Surrogate-model predictions for materials that may not exist (not simulated directly)

Within ML-r²SCAN+rVV10, Ba$_{3}$Ag$_{2}$As$_{4}$ (C2/m) is found to have a sunlight absorbed by an opaque piece of 60 %.